According to ML-DFT-r2SCAN, Zr2RuAg2 in C2/m has a maximum Drude plasma frequency of 3.72 eV.

According to ML-DFT-r2SCAN, CaSi₄Ge₂In in R-3m has a maximum Drude plasma frequency of 3.28 eV.

According to ML-DFT-r2SCAN, K₂Pt₂Ge in P-3m1 has a maximum Drude plasma frequency of 5.72 eV.

According to ML-DFT-r2SCAN, Th₃Co₂Ge₄ in C2/m has a maximum Drude plasma frequency of 2.21 eV.

At the ML-DFT-r2SCAN level, Ca₃Zr₃TaN₈ in R-3m shows a maximum Drude plasma frequency of 2.45 eV.

At the ML-DFT-r2SCAN level, TmAu2Sb2 in I4/mmm shows a maximum Drude plasma frequency of 5.65 eV.

According to ML-r2SCAN+rVV10, Ca8Rh2Ge in Cm has a maximum Drude plasma frequency of 2.31 eV.

According to ML-DFT-r2SCAN, V₆TaMn₅ in Immm has a maximum Drude plasma frequency of 4.46 eV.

At the ML-DFT-r2SCAN level, Ta₂CrPd₉ in P4/mmm shows a maximum Drude plasma frequency of 2.58 eV.

At the ML-DFT-r2SCAN level, Zr3Hf2P6 in I4/mmm shows a maximum Drude plasma frequency of 5.13 eV.

According to ML-DFT-r2SCAN, TiV₁₄W in Cmmm has a maximum Drude plasma frequency of 5.72 eV.

At the ML-DFT-r2SCAN level, Sr₄Sn in I4/mmm shows a maximum Drude plasma frequency of 2.43 eV.

According to ML-DFT-r2SCAN, Ba₂Sr₃In₅Sn in P-6m2 has a maximum Drude plasma frequency of 2.05 eV.

At the ML-DFT-r2SCAN level, Ba2PrAl5GaPd5 in Cm shows a maximum Drude plasma frequency of 4.31 eV.

At the ML-DFT-r2SCAN level, Cu₃Zn₄In₂ in C2/m shows a maximum Drude plasma frequency of 8.10 eV.

According to ML-DFT-r2SCAN, Pd2Pt2Se5 in P-1 has a maximum Drude plasma frequency of 2.70 eV.